Q: What does ML-r2SCAN+rVV10 give for Ba4SiP4 (#137) (at T = 300 K)?
A: The lattice thermal conductivity κl in the absence of isotopic disorder is 2.1 W/(m K).

Task: estimate the ML-r²SCAN result for Mn3Ti (#47).
Answer: plasma frequency ωp 3.1 eV

Task: estimate the ML-r2SCAN+rVV10 result for SrSnO3(010) [Pnma] on a SiC(100) [F-43m] substrate (remark: this method failed a lab check).
Answer: separation work 3.6 J/m²

Task: estimate the ML-r2SCAN+rVV10 with HSE06 band edges result for Ir(001) on monazite-type LaPO4(010).
Answer: electron Schottky barrier 4.3 eV

Q: What does ML-r2SCAN with HSE06 band edges give for the O_i defect in ZnInW2O8 (#15) (growth conditions giving the lowest defect formation energy) (remark: further charges may be stable)?
A: The energy of defect formation with the Fermi level at the gap centre is 2.2 eV.

Task: estimate the ML model of a dielectric-dependent hybrid + SOC result for PbTiO3/YLuO3 on BiScO3(001) (remark: this method failed a lab check).
Answer: conduction band discontinuity ΔEc (positive if higher in YLuO3) 3.4 eV

Task: estimate the ML-r²SCAN result for Ti4Al15Fe2Ni3 (R-3m).
Answer: estimated E_gap 0.0 eV

Q: What does ML-r²SCAN give for the (111) surface of YLiAl2 (#63)?
A: The work function φ is 3.6 eV.

Q: What does an ML model of a dielectric-dependent hybrid + SOC give for La0.5Y0.5ScO3/LaScO3 on La0.5Bi0.5AlO3(001) (remark: this method failed a lab check)?
A: The valence band discontinuity ΔEv (positive if higher in La0.5Y0.5ScO3) is 0.0 eV.

Task: estimate the ML-r²SCAN result for Cs3LiGeO4 (#14) (temperature: 300).
Answer: average lattice thermal conductivity κL at room temperature without isotope scattering (Boltzmann transport equation, r2SCAN) 0.6 W/(m K)

Q: What does ML-HSE06 give for LiZn2BO4 (#31)?
A: The estimated E_gap is 4.8 eV.

Task: estimate the ML-HSE06 + SOC result for a Ga0.625In0.375As/In0.5Al0.5As0.0625P0.9375 heterostructure, coherently strained to (110)-oriented GaAs (remark: this method failed a lab check).
Answer: valence band discontinuity ΔEv (positive if higher in In0.375Ga0.625As) 0.9 eV

Q: What does ML-r2SCAN with hybrid band edges give for amorphous Si1O1.22N0.52 on monolayer MoTe2 (remark: a learned potential made the glass; this method failed a lab check)?
A: The conduction band discontinuity ΔEc (positive if higher in Si1O1.22N0.52) is 2.1 eV.

Q: What does ML-r2SCAN+rVV10 give for the (112) surface of Na2CdGeS4 (#82)?
A: The E_surf is 0.5 J/m².

Q: What does ML-r²SCAN give for LaIr2SbAs (P4/nmm)?
A: The G is 57 GPa.

Q: What does ML-HSE06 give for B3BiO6 (#148)?
A: The estimated E_gap is 5.3 eV.

Task: estimate the ML-r²SCAN result for IrGe/ZnTe(110).
Answer: interfacial energy per unit area (γ_int) 1.1 J/m²

Q: What does ML-r²SCAN give for AgHSe (P2) (at 300 K)?
A: The lattice thermal conductivity κl in the absence of isotopic disorder is 0.6 W/(m K).

Task: estimate the ML-r2SCAN+rVV10 result for WOIBr2 (#12).
Answer: hole effective mass 1.2 m0

Task: estimate the ML-HSE06 result for the (011) surface of Mn2GeO5 (#58) (from the bulk band edges).
Answer: VBM depth below vacuum 7.4 eV

Q: What does ML-r²SCAN give for the (001) surface of BO2 (#136)?
A: The E_surf is 0.1 J/m².

Task: estimate the ML-r²SCAN result for Cu2Sc3HfS8 (#53) (remark: without LO-TO splitting).
Answer: ω_max(Γ) 384 cm^-1

Q: What does ML-HSE06 give for Cs6Ho21S34Cl (#12) (remark: 4f levels left out)?
A: The estimated E_gap is 2.7 eV.

Task: estimate the ML-r²SCAN result for K2La2Zr3O10 (#14) (remark: without LO-TO splitting).
Answer: ω_max(Γ) 779 cm^-1